crystal	space group	case	method	remark	result
V₃Rh₈	C2/m	(401) facet	ML-r2SCAN	-	work function φ 4.65 eV
Sc₂MgSnO₆	R3	-	ML-HSE06	-	ε_inf 3.75
NiNb2Te2O10	P-1	(-111) surface	ML-r2SCAN+U	-	E_surf 0.73 J/m2
Pm-3m Ti3InN(100) on Fd-3m La2Sn2O7(100)	-	-	ML-r2SCAN+rVV10 with HSE06 band edges	this method failed a lab check	Φ_Bn 0.43 eV
Ga₈SbAs₇	F4̄3m	(100) facet, from the bulk band edges	ML-r2SCAN+rVV10	-	ionization energy 4.75 eV
crystalline Ru₃Pt/amorphous ZrO₂ interface, with 4.5 interfacial O atoms per nm²	-	-	ML-r2SCAN	a learned potential made the glass	unrelaxed interfacial separation energy per unit area 1.84 J/m2
Ca2P2O7	C2/m	Dy on Ca's site, in the growth that favours it most	ML-r2SCAN with HSE06 band edges	further charges may be stable	defect formation energy E^f for a mid-gap Fermi level 0.02 eV
La0.5Y0.5ScO3/AgTaO3 on SrTiO3(001)	-	-	an ML model of a dielectric-dependent hybrid+SOC	this method failed a lab check	ΔE_c (AgTaO₃ relative to La₀.₅Y₀.₅ScO₃) -2.53 eV
Ba₂UGe₃Pb₄Se₆S₆	C2/m	-	ML-r2SCAN+rVV10	-	effective mass of a hole (m*_h) 3.5 m_0
rhombohedral CaCO₃ (101̄4)/cubic Rb₃AuO (110)	-	-	ML-r2SCAN+rVV10 with HSE06 band edges	-	ΔE_v (CaCO₃ relative to Rb₃AuO) -3.74 eV
CsNaLi2Zr2S6	C2/c	(100) surface	an ML model of the study of adsorption in HSE06+D4 (starting from r2SCAN+rVV10's structures)	-	HSE06+D4 adsorption energy of oxygen 2.08 eV
MgAuIn₂	Cmcm	-	ML-HSE06	-	estimated energy band gap 0.00 eV
LuNiGe₂	Cmcm	(010) facet	ML-RPBE	-	DFT-RPBE CO adsorption energy -0.85 eV
Ca₄LaGa₅	P4/mmm	-	ML-r2SCAN	-	modulus of elasticity in shear 27.8 GPa
Ni (001)/Al-terminated AlB₂ (0001) interface	-	-	ML-r2SCAN+rVV10	this method failed a lab check	work of separation W_sep 4.47 J/m2
CdTiO₃	I4/mcm	(100) facet, from the bulk band edges	ML-r2SCAN	-	ionization energy 6.80 eV